compound  case  theory  remark  result
amorphous 52SiO2–48HfO2 (mol%)  -  ML-r2SCAN with HSE06's shift  a learned potential made the glass; this method failed a lab check  predicted optical gap E_opt from Tauc extrapolation 6.02 eV
face-centered cubic rhodium  dilute solid solution of cobalt  ML-r2SCAN  -  dissolution energy from the elemental solute 0.16 eV